ML estimates for materials that may not exist (not simulated directly).

amorphous SiO2/HfO2 with a mixed-oxide dipole layer (75% Th, 25% Rb) / ML-DFT-r2SCAN (remark: a learned potential made the glass; this method failed a lab check; the HfO2 is largely crystalline) / ΔVth: -0.84 V
amorphous SiO2–HfO2 dielectric stack whose Ag–Y–O interlayer contains 3.6×10¹⁴ cations per square centimetre (50% Ag and 50% Y) / ML-DFT-r2SCAN (remark: a learned potential made the glass; this method failed a lab check; the HfO2 is largely crystalline) / ΔVth: -0.86 V
amorphous SiO2/HfO2 with a mixed-oxide dipole layer (75% Sm, 25% La) / ML-DFT-r2SCAN (remark: a learned potential made the glass; this method failed a lab check; the HfO2 is largely crystalline) / ΔVth: -0.54 V
amorphous SiO2–HfO2 dielectric stack whose V–Sn–O interlayer contains 3.6×10¹⁴ cations per square centimetre (50% V and 50% Sn) / ML-DFT-r2SCAN (remark: a learned potential made the glass; this method failed a lab check; the HfO2 is largely crystalline) / ΔVth: -0.14 V
amorphous SiO2/HfO2 with a mixed-oxide dipole layer (50% Nd, 50% W) / ML-DFT-r2SCAN (remark: a learned potential made the glass; this method failed a lab check; the HfO2 is largely crystalline) / ΔVth: -0.35 V
amorphous SiO2/HfO2 with an oxide layer of 75% Sr and 25% Ti / ML-DFT-r2SCAN (remark: a learned potential made the glass; this method failed a lab check; the HfO2 is largely crystalline) / ΔVth: -0.92 V
amorphous SiO2/HfO2 with an oxide layer of 50% Po and 50% Th / ML-DFT-r2SCAN (remark: a learned potential made the glass; this method failed a lab check; the HfO2 is largely crystalline) / ΔVth: -0.78 V
amorphous SiO2/HfO2 with a mixed-oxide dipole layer (50% In, 50% Na) / ML-DFT-r2SCAN (remark: a learned potential made the glass; this method failed a lab check; the HfO2 is largely crystalline) / ΔVth: -0.98 V